| Formula | Symmetry | Case | Theory | Ionization potential [eV] |
|---|---|---|---|---|
| orthorhombic Cu₂BeO₃ | Pmmn, no. 59 | (021) slab | ML-r²SCAN+U | 5.66 |